# Values estimated by a neural network for known or invented materials

When the lutetium gadolinium bromide LuGdBr6 (space group R3, no. 146) is calculated with ML-DFT (PBEsol), the incompressibility is 9.1 GPa.

When Fm-3m BaTe(100) on R-3m RbLaO2(10-14) is calculated with ML-r²SCAN+rVV10 with HSE06 band edges, the valence-band offset (BaTe minus RbLaO2) is 1.17 eV.

When a S vacancy defect in lutetium magnesium sulfide Lu2MgS4 (space group Fd-3m, no. 227) is calculated with ML-DD-RSH-CAM (remark: further charges may be stable), the donor level (+/0) above Ev is 3.04 eV.

When a Sb dopant on a Ge site in ordered Ge0.25Si0.75O2 (space group P3221, no. 154) is calculated with ML-HSE06 hybrid DFT (remark: further charges may be stable), the donor level (+/0) above Ev is 3.73 eV.

We ran an ML model of the study of adsorption in HSE06 (starting from r²SCAN's structures) on the (113) surface plane of Ba3SiIr2S9 (space group Amm2, no. 38) and found that its HSE06 ΔE_ads(S) is -0.28 eV.

We ran ML-r2SCAN meta-GGA on ZrSi2 deposited on AlGaN2(0001) and found that its interfacial energy per unit area (γ_int) is 0.75 J/m².

When amorphous Sc55Ge45 oxynitride with 10% N is calculated with ML-r2SCAN meta-GGA (remark: a learned potential made the glass), the εs is 14.5.

We ran ML-r2SCAN meta-GGA on the actinium lanthanum zinc oxide AcLaZn2O5 (space group P-1, no. 2) (remark: without LO-TO splitting) and found that its highest Γ-point phonon frequency is 613 cm^-1.

We ran ML-r2SCAN meta-GGA on Ca8HfSb (space group Pmc21) and found that its estimated Eg is 0.00 eV.

When the (010) surface of MgZrInAl (space group Pmmm) is calculated with ML-r²SCAN+rVV10, the E_surf is 1.50 J/m².

When the (1-20) surface plane of bismuth(III) arsenate (BiAsO4) (space group P-1, no. 2) is calculated with an ML model of the study of adsorption in HSE06+D4 (starting from r²SCAN+rVV10's structures), the adsorption energy ΔE_S calculated with HSE06+D4 is 1.08 eV.

When Mg6FeCrO8 (space group P4/mmm) is calculated with ML-HSE06 hybrid DFT, the estimated Eg is 1.11 eV.